Output of a DFT surrogate for real and hypothetical materials (not simulated directly):

When Cs2Li2PuS4 [C2/m] is calculated with ML-HSE, the predicted electronic band gap is 1.8 eV.
When Cd2ZnTe3 [Imm2] is calculated with ML-GW (G0W0 from r²SCAN), the predicted electronic band gap is 1.9 eV.
When AlGeTe [Fddd] is calculated with ML-HSE, the predicted electronic band gap is 1.2 eV.
When K3BiPu2S6 [P-1] is calculated with ML-HSE, the predicted electronic band gap is 2.5 eV.
When Sr3CaV4Te4Au4 [Imma] is calculated with ML-HSE, the predicted electronic band gap is 0.3 eV.
When Ba2HgMoO6 [I4/m] is calculated with ML-HSE, the predicted electronic band gap is 2.9 eV.
We ran ML-HSE on SrCuCrTe3 [P63/mmc] and found that its predicted electronic band gap is 0.2 eV.
We ran ML-HSE on MgInAlAs2Te [P63mc] and found that its predicted electronic band gap is 1.7 eV.